* Lu2NiSi6 [C2/m, monoclinic]: ML-DFT (r2SCAN) plasma frequency 3.53 eV